Estimated by a model fitted to DFT

Formula; Functional; Remark; Work of separation [J/m²]
Fm-3m CoSi2(110) on P-6m2 TaN(10-11); estimated r2SCAN+rVV10; -; 4.2
Fm-3m ZrC(100) on F-43m AgI(110); estimated r2SCAN+rVV10; this method failed a lab check: work of separation; 0.8
Cmcm VB(010) on Cmcm YSi(001); estimated r2SCAN+rVV10; -; 3.3
Li₂Se(111) (Fm3̄m)/ZnGeO₃(0001) (R3̄) interface; estimated r2SCAN+rVV10; -; 1.1
NiSi₂(110) (Fm3̄m)/PtCoO₂(0001) (R3̄m) interface; estimated r2SCAN+rVV10; -; 5.6
ZrAl₃(001) (I4/mmm)/Cu₂CdSnTe₄(001) (I4̄2m) interface; estimated r2SCAN+rVV10; this method failed a lab check: work of separation; 1.3
Sr(111) on V-terminated 211 MAX-type V₂AlC(0001); estimated r2SCAN+rVV10; this method has passed no lab check, and failed one on pairs that react; 1.9
HfC(100) (Fm3̄m)/WSi₂(001) (I4/mmm) interface; estimated r2SCAN+rVV10; -; 4.3
P63/mmc Zn(0001) on P-3m1 MgBe2N2(0001); estimated r2SCAN+rVV10; this method failed a lab check: work of separation; 0.6
Cu₂SnTe₃(010) (Imm2)/ZrO₂(100) (Pca2₁) interface; estimated r2SCAN+rVV10; this method failed a lab check: work of separation; 0.3
Fm-3m Li2Te(110) on P63/mmc LiO(10-12); estimated r2SCAN+rVV10; -; 1.2
ZrTe₂(0001) (P3̄m1)/ZnSe(111)A (F4̄3m) interface; estimated r2SCAN+rVV10; this method failed a lab check: work of separation; 0.3
Cu₃TaSe₄(100) (P4̄3m)/Si₃Ge(110) (P4̄m2) [diamond structure (100)] interface; estimated r2SCAN+rVV10; -; 1
P6/mmm LaZn5(10-10) on Fm-3m ThGe(100); estimated r2SCAN+rVV10; -; 2
TaN(100) (Fm3̄m)/CaCd₂P₂(0001) (P3̄m1) interface; estimated r2SCAN+rVV10; this method failed a lab check: work of separation; 1
BaPd(010) (Cmcm)/NdMg₂(111) (Fd3̄m) interface; estimated r2SCAN+rVV10; -; 1.1
CoAl(110) on orthorhombic perovskite-type YAlO₃(001); estimated r2SCAN+rVV10; this method failed a lab check: a work of adhesion's change between two substrates; 1.5
P-6m2 TaN(10-10) on Pm-3m KZnF3(100); estimated r2SCAN+rVV10; this method failed a lab check: work of separation; 1.3
Ag(111) on Al₂O₃(011̄2) (corundum type); estimated r2SCAN+rVV10; this method failed a lab check: a work of adhesion's change between two substrates; 0.8
Ag(111) (Fm3̄m)/LaB₆(111) (Pm3̄m) interface; estimated r2SCAN+rVV10; -; 1.6
LaRh₂(110) (Fd3̄m)/CaPtO₃(110) (Cmcm) interface; estimated r2SCAN+rVV10; this method failed a lab check: work of separation; 4.3
Fm-3m K2PtCl6(100) on I4/mmm Ba2ZrS4(001); estimated r2SCAN+rVV10; -; 0.3
Hf₃AlN(010) (Cmcm)/Ca₃WO₆(010) (P2₁/c) interface; estimated r2SCAN+rVV10; this method failed a lab check: work of separation; 2.7
AlTaO₄(010) (Pbcn)/PtO₂(010) (Pnnm) interface; estimated r2SCAN+rVV10; -; 1.2
ThGe(100) (Fm3̄m)/RbSmO₂(101̄1) (R3̄m) interface; estimated r2SCAN+rVV10; this method failed a lab check: work of separation; 0.8
BP(111)A (F4̄3m)/YOF(0001) (R3̄m) interface; estimated r2SCAN+rVV10; -; 0.6
TiIr₃(100) (Pm3̄m)/Co₂FeAl(110) (Fm3̄m) interface; estimated r2SCAN+rVV10; -; 5.1
Pm-3m Ti3AlN(110) on P4/nmm AgLaOS(102); estimated r2SCAN+rVV10; this method failed a lab check: work of separation; 3
P42/mnm MoO2(100) on Fd-3m Ti2C(110); estimated r2SCAN+rVV10; -; 3.8
PtGe₂(110) (Pnnm)/NaI(100) (Fm3̄m) interface; estimated r2SCAN+rVV10; this method failed a lab check: work of separation; 0.2
Sn(100) (I4₁/amd)/MgCl₂(0001) (P3̄m1) interface; estimated r2SCAN+rVV10; this method failed a lab check: work of separation; 0.2
Pbcn Rh2S3(010) on F-43m CdS(110); estimated r2SCAN+rVV10; -; 0.9